Task: estimate the ML-r²SCAN result for cubic Zr₃CuRu [Pm-3m].
Answer: bulk modulus 137 GPa

Task: estimate the ML-r2SCAN+rVV10 result for C3BiH9 [P-1].
Answer: bulk modulus 9.0 GPa

Q: What does ML-r²SCAN give for hexagonal Pr₂Mn₃Cu₉As₇ [P-6]?
A: The bulk modulus is 103 GPa.

Task: estimate the ML-r²SCAN result for monoclinic Ba₇NaSc₁₄Sn₇PtO₁₇ [P2/m].
Answer: bulk modulus 73 GPa

Q: What does ML-r²SCAN give for trigonal Pt₃Cu₂ [P-3m1]?
A: The bulk modulus is 228 GPa.

Q: What does ML-r²SCAN give for hexagonal Nb₄GaSiC₂ [P-6m2]?
A: The bulk modulus is 198 GPa.

Q: What does ML-r²SCAN give for Mg2Sc8Al2In2CuAg [P-42m]?
A: The bulk modulus is 73 GPa.

Task: estimate the ML-r²SCAN result for monoclinic Ba₃Sn₃Te₂Se₂S₂ [P2₁/m].
Answer: bulk modulus 32.1 GPa

Q: What does ML-r²SCAN give for triclinic Cs₄Y₂ZnAg₃F₁₈ [P-1]?
A: The bulk modulus is 39.4 GPa.

Q: What does ML-r²SCAN give for Nd5NS4 [I4/m]?
A: The bulk modulus is 97 GPa.

Q: What does ML-r²SCAN give for orthorhombic La₂U₃Co₃Ge₉Pt₆ [Pmc2₁]?
A: The bulk modulus is 127 GPa.

Task: estimate the ML-r²SCAN result for tetragonal MoCuTc₂ [P4₂/mmc].
Answer: bulk modulus 271 GPa